Estimated by a model fitted to DFT

## P63/mmc GaSe(0001) on Fm-3m KBr(100)
ML-predicted r2SCAN+rVV10 results
work of separation: 0.2 J m⁻²

## RuAl (100) on a ScAuSn (110) substrate
ML-predicted r2SCAN+rVV10 results
remark: this method failed a lab check: work of separation
work of separation: 4.15 J m⁻²

## V3Sb (110) on a LaInO3 (100) substrate
ML-predicted r2SCAN+rVV10 results
remark: this method failed a lab check: work of separation
work of separation: 3.31 J m⁻²

## P42/mnm GeO2(110) on P-3m1 SnSe2(0001)
ML-predicted r2SCAN+rVV10 results
work of separation: 0.25 J m⁻²

## ScAuSn (110) on a tetragonal BaTiO3 (110) substrate
ML-predicted r2SCAN+rVV10 results
work of separation: 1.62 J m⁻²

## Pd7Se2 (10-1) on a TiO2 (112) [I41/amd] substrate
ML-predicted r2SCAN+rVV10 results
remark: this method failed a lab check: work of separation
work of separation: 0.78 J m⁻²

## InBO3 (10-11) on a BeS (110) substrate
ML-predicted r2SCAN+rVV10 results
work of separation: 1.12 J m⁻²

## ZrPtGe (001) on a Tl2PtCl6 (111) substrate
ML-predicted r2SCAN+rVV10 results
remark: this method failed a lab check: work of separation
work of separation: 1.1 J m⁻²

## interface between Tl (0001) and MgTiO3 (0001) (ilmenite type)
ML-predicted r2SCAN+rVV10 results
remark: this method failed a lab check: a work of adhesion's change between two substrates
work of separation: 0.67 J m⁻²

## Ni3Se2 (01-12) on a MgTi2O5 (001) substrate
ML-predicted r2SCAN+rVV10 results
remark: this method failed a lab check: work of separation
work of separation: 0.33 J m⁻²

## interface between AgMg (110) and W-terminated WC (0001) (tungsten carbide type)
ML-predicted r2SCAN+rVV10 results
remark: this method has passed no lab check, and failed one on pairs that react
work of separation: 3.14 J m⁻²

## YbIn (110) on a TaP (001) substrate
ML-predicted r2SCAN+rVV10 results
work of separation: 3.1 J m⁻²

## Pm-3m TiTc(100) on I-42d CuGaSe2(110)
ML-predicted r2SCAN+rVV10 results
remark: this method failed a lab check: work of separation
work of separation: 2.82 J m⁻²

## Mo (111) on a Se (10-10) substrate
ML-predicted r2SCAN+rVV10 results
remark: this method failed a lab check: work of separation
work of separation: 3.59 J m⁻²

## Im-3m Cr(100) on Pm-3m LaPb3(110)
ML-predicted r2SCAN+rVV10 results
work of separation: 1.75 J m⁻²

## Pa (101) on a CuInSe2 (110) substrate
ML-predicted r2SCAN+rVV10 results
remark: this method failed a lab check: work of separation
work of separation: 2.39 J m⁻²

## R-3m RbSmS2(10-14) on Fddd RuAl2(001)
ML-predicted r2SCAN+rVV10 results
work of separation: 1.12 J m⁻²

## Fm-3m PtSn2(111) on R-3m SrCN2(01-12)
ML-predicted r2SCAN+rVV10 results
remark: this method failed a lab check: work of separation
work of separation: 0.52 J m⁻²

## interface between Sb (0001) and MoC (10−10) (tungsten carbide type)
ML-predicted r2SCAN+rVV10 results
remark: this method has passed no lab check, and failed one on pairs that react
work of separation: 0.99 J m⁻²

## TeO2 (110) on a Nb2O5 (111) substrate
ML-predicted r2SCAN+rVV10 results
work of separation: 0.9 J m⁻²

## interface between Bi (0001) and Ta3N5 (110) (pseudobrookite type)
ML-predicted r2SCAN+rVV10 results
remark: this method failed its lab check
work of separation: 0.57 J m⁻²

## CoGe2 (110) on a Ba4Ta2O9 (10-10) substrate
ML-predicted r2SCAN+rVV10 results
remark: this method failed a lab check: work of separation
work of separation: 0.9 J m⁻²

## Fm-3m TiN(100) on I4/mcm Ta2Si(101)
ML-predicted r2SCAN+rVV10 results
work of separation: 2.91 J m⁻²

## Pmmn Cu3Al(100) on Pnnm NiSb2(110)
ML-predicted r2SCAN+rVV10 results
work of separation: 2.37 J m⁻²

## WS2 (0001) on a hexagonal CdS (0001)A substrate
ML-predicted r2SCAN+rVV10 results
work of separation: 0.27 J m⁻²

## Pnnm Ti2Se(010) on Pm-3m TmMg(110)
ML-predicted r2SCAN+rVV10 results
work of separation: 2.51 J m⁻²

## Ni3P (100) on a LaCuOS (001) substrate
ML-predicted r2SCAN+rVV10 results
remark: this method failed a lab check: work of separation
work of separation: 2.2 J m⁻²

## Pm-3m ErMg(110) on Fm-3m Cu(111)
ML-predicted r2SCAN+rVV10 results
work of separation: 2.88 J m⁻²

## Cr3C (001) on an In (110) substrate
ML-predicted r2SCAN+rVV10 results
work of separation: 3.1 J m⁻²

## Hf5Ge3 (10-10) on a MoSe2 (0001) substrate
ML-predicted r2SCAN+rVV10 results
remark: this method failed a lab check: work of separation
work of separation: 1.51 J m⁻²

## Zr2Ni (101) on a TbHg (100) substrate
ML-predicted r2SCAN+rVV10 results
work of separation: 2.98 J m⁻²

## BaF2 (111) on a Ba3V2O8 (0001) substrate
ML-predicted r2SCAN+rVV10 results
work of separation: 0.34 J m⁻²